# Properties predicted by machine learning for known or invented materials

crystal, symmetry, case, theory, remark, result
CdZnGe2P4, I-4, In on Ge's site, "an ML model of the study of a defect (r2SCAN, against HSE06's band edges)", further charges may be stable, "E_form (mid-gap Fermi level, growth conditions favoring the defect) 0.25 eV"
"film of cubic C(111) on cubic RbCl(100), lattice match 2", -, -, ML-r2SCAN+rVV10, this method failed a lab check, work of separation 0.30 J/m^2
amorphous Cu85Ti15 oxide, -, -, ML-r2SCAN+rVV10, a learned potential made the glass, elastic modulus (E) 80 GPa
Ti₄P₃ on a Ga₂AsP(001) substrate, -, -, ML-r2SCAN meta-GGA, -, interface energy 0.88 J/m^2
intermetallic SrMg₂Bi₂, No. 164, native Bi interstitial (Biᵢ), ML-HSE06 hybrid DFT, further charges may be stable, (0/−) defect level above the top of the valence band 0.81 eV
Ag2CdGeTeSe3, P1, (100) surface, ML-r2SCAN meta-GGA, -, γ_surf 0.26 J/m^2
ordered BiSbTe₀.₅Se₂.₅, No. 11, -, ML-r2SCAN+rVV10, -, valence-band hole effective mass 0.61 m₀
Mg(0001) on a TaSi₂(112̄1) (C40 structure) substrate, -, -, ML-r2SCAN+rVV10, this method failed a lab check, work of separation 2.00 J/m^2
BYO₃ (311̄), No. 5, -, ML-r2SCAN meta-GGA, -, γ_surf 0.94 J/m^2
YCrO₄ (yttrium chromium oxide), No. 98, (001) surface plane, ML-r2SCAN meta-GGA, -, VBM depth below vacuum 5.18 eV
intermetallic Y₅Pt₄Ag, No. 123, -, ML-r2SCAN meta-GGA, -, E_form -1.08 eV per atom
ordered Ga₀.₅In₀.₂₅Al₀.₂₅, No. 225, -, ML-r2SCAN meta-GGA, -, ħω_p 9.91 eV
glassy Nb₂₆Mg₂.₇Zn₁.₈O₆₉.₅, -, -, ML-r2SCAN with HSE06's shift, a learned potential made the glass; this method failed a lab check, estimated Tauc gap 4.19 eV
ordered Sc₃In₁.₅Ga₀.₅, No. 11, -, ML-r2SCAN meta-GGA, -, ħω_p 1.56 eV
LuAl2CON, P63mc, -, ML-r2SCAN meta-GGA, -, estimated VBM–CBM gap 1.68 eV
glassy Nb₁₄.₅Te₈.₄Zr₅.₅Mg₃.₉O₆₇.₈, -, -, ML-r2SCAN+rVV10, a learned potential made the glass, elastic modulus (E) 74 GPa
WSi₂P₄ (112̄0), No. 160, from the bulk band edges, ML-r2SCAN meta-GGA, -, VBM depth below vacuum 5.18 eV
Si3Mo2Os6PdRh12O48, Cmm2, -, ML-r2SCAN+U, -, estimated VBM–CBM gap 0.00 eV
ScRb₄As₅Se₂S₉, No. 186, -, ML-r2SCAN+rVV10, -, valence-band hole effective mass 1.94 m₀
Ti(0001) on a HfSiO₄(101) (zircon structure) substrate, -, -, ML-r2SCAN+rVV10, this method failed a lab check, work of separation 2.33 J/m^2
glassy Te₁₃.₃Si₈.₅Zr₇.₂Al₅.₁O₆₅.₈, -, -, ML-r2SCAN with HSE06's shift, a learned potential made the glass; this method failed a lab check, estimated Tauc gap 4.09 eV
Sr3PoTe4, P4/mmm, -, ML-r2SCAN+rVV10, -, E_form -1.56 eV per atom
TaMoSe (tantalum molybdenum selenide), No. 129, -, ML-r2SCAN+rVV10, -, E_form -0.44 eV per atom
Pt₅Ti₄SnS₂₀ (platinum titanium tin sulfide), No. 10, -, ML-r2SCAN+rVV10, -, estimated VBM–CBM gap 0.56 eV
Ti2Mn10Si9Bi, Cc, -, ML-r2SCAN meta-GGA, -, mean linear CTE at 300 K 11.9 ppm/°C
Sc₄SbI₅ (100), No. 12, -, ML-r2SCAN+rVV10, -, γ_surf 0.21 J/m^2
Sn₈ZnSrBa₆O₂₄ (001), No. 38, -, ML-r2SCAN meta-GGA, -, VBM depth below vacuum 4.99 eV
two-layer Nb₂NiTe₆ slab, -, -, ML-r2SCAN+rVV10, this method failed a lab check, work of separation 0.356 J/m^2
PtTe₂ contact to monolayer HfS₂, -, -, ML-r2SCAN+rVV10 with HSE06 band edges, this method failed a lab check, n-SBH 0.25 eV
CoZr₃Y₂Sb₂P₃, No. 139, "Zr and P on each other's sites, charge: 0", ML-r2SCAN meta-GGA, -, ΔE for site exchange of a nearby atom pair 4.18 eV
MnVP₄O₁₄, No. 1, -, ML-r2SCAN+U, -, effective mass of electrons 3.0 m₀
intermetallic SrRh₄Sn₆, No. 121, -, ML-r2SCAN meta-GGA, -, ħω_p 2.76 eV